compound	space group	system	theory	remark	result
rhombohedral H32C36S3N4O3	R-3m, no. 166	-	ML-r²SCAN	-	electron effective mass 7.4 m_e
In2S3	C2/m	Mn on In's site	an ML model of the study of a defect (r²SCAN, against HSE06's band edges)	further charges may be stable	defect formation energy (DFE) with EF at the center of the band gap, under defect-favoring growth conditions 0.33 eV
hexagonal Hf3Se4(30-31)	P63/m, no. 176	-	an ML model of the study of adsorption in HSE06 (starting from r²SCAN's structures)	-	Ead of H using HSE06 -1.03 eV
Zr2N2Se	P-3m1	-	ML-r²SCAN+rVV10	-	shear modulus μ 86 GPa
LiCa15Al11Ag4	P-62m	-	ML-r²SCAN, quasi-harmonic to first order	-	r²SCAN orientation-averaged coefficient of linear thermal expansion at 300 K 17.3 10⁻⁶/K
tetragonal Au3AsS4	I-42m, no. 121	-	ML-r²SCAN	-	shear modulus μ 13.7 GPa
amorphous Si52Al29Zr10B9 oxynitride with 95% N	-	-	ML-r²SCAN+rVV10	a learned potential made the glass	Young's modulus 222 GPa
monoclinic Sr5As2OTe	Cm, no. 8	-	ML-r²SCAN+rVV10	-	E_form -1.86 eV per atom
CdS(110) (F-43m)/LuTaO4(11-1) (P2/c) junction	-	-	ML-r²SCAN+rVV10	this method failed a lab check	interfacial work of separation 0.60 J/m^2
non-crystalline hafnium zirconium barium oxide (Hf0.5Zr0.31Ba0.19O1.81)	-	-	ML-r²SCAN+rVV10	a learned potential made the glass	ρ 7.20 g cm⁻³
NbN on 6H-SiC(000-1)	-	-	ML-r²SCAN	-	specific interface energy γi -0.10 J/m^2
tetragonal TaPd8(1 0 1)	I4/mmm, no. 139	-	ML-r²SCAN	-	work function Φ 4.71 eV
monoclinic K2SrUSe4	P2/m, no. 10	-	ML-r²SCAN+rVV10	-	electron effective mass 3.9 m_e
YAu on O-terminated diamond(110)	-	-	ML-r²SCAN	-	specific interface energy γi -3.28 J/m^2
monoclinic NaMgZn2GaO5(1 0 0)	P21, no. 4	from the bulk band edges	ML-r²SCAN	-	ionization potential (IP) 6.03 eV
orthorhombic Sr2ScAlTe5	Cmc21, no. 36	-	ML-HSE	-	electronic dielectric constant 7.17